Machine-learning estimates, not calculations

Hf2Ge (211) (I4/mcm) on top of Ni3P (110) (I-4); ML-r2SCAN+rVV10; interfacial work of separation: 3.35 J/m^2